# Machine-learning estimates for real and hypothetical materials (not first-principles results)

BaRu2CP [Cmcm] was studied in ML-r2SCAN, where its bulk modulus equals 126 GPa.